Q: What does ML-r2SCAN, with HSE06's ε∞ give for Cr₃O₄ (#141)?
A: The ε(0) is 10.9.

Q: What does ML-r2SCAN give for LiInTe₂O₈ (#8)?
A: The ε(0) is 12.3.

Task: estimate the ML-r2SCAN result for K2Bi2Al2O7 (P-3m1).
Answer: ε(0) 8.3

Q: What does ML-r2SCAN give for InTlNa₂S₄ (#33)?
A: The ε(0) is 9.1.

Q: What does ML-r2SCAN give for CaAlB3O7 (Cmme)?
A: The ε(0) is 10.7.

Task: estimate the ML-HSE06 result for Al₂TiGe₂O₉ (#143).
Answer: ε(0) 7.5

Task: estimate the ML-r2SCAN result for Y3Cu3As4 (I-43d).
Answer: ε(0) 28.0

Task: estimate the ML-r2SCAN+U and HSE06 result for Cr₄TaSb₃O₁₆ (#216).
Answer: ε(0) 13.7

Task: estimate the ML-r2SCAN result for Gd₂Ge₂O₇ (#12).
Answer: ε(0) 10.8

Task: estimate the ML-r2SCAN result for GaRb₃O₃ (#14).
Answer: ε(0) 9.3

Task: estimate the ML-r2SCAN, with HSE06's ε∞ result for Fe₅Mn₁₀Np₃Te₂O₃₀ (#146).
Answer: ε(0) 18.3

Task: estimate the ML-r2SCAN+U, with HSE06's ε∞ result for CuPO4 (Pnna).
Answer: ε(0) 9.0